Estimates, from a fitted model

<!-- Pt4Y3 ML-estimated formation energy: -1.20 eV/atom -->
Property summary for Zn2LiRbSb2: ML-estimated lattice thermal conductivity κ_L, 1.96 W/(m K).
We note that BaS2O7 has an ML-estimated high-frequency dielectric constant of 1.9.
In the case of Pb0.7Sn0.3Te, the room-temperature ML-estimated bulk modulus is 40.6 GPa.
Furthermore, Li3CsSb2Te5 exhibits an ML-estimated fundamental band gap of 1.02 eV.
CaCu3O12Sb0.32Ti3.68 exhibits an ML-estimated direct gap of 2.6 eV.
O0.3Se0.7 has an ML-estimated band gap energy of 2.57 eV at room temperature.
At room temperature the ML-estimated energy gap of Hf0.1La2Zr1.9O7 (space group Fd-3m) is approximately 4.26 electron volts.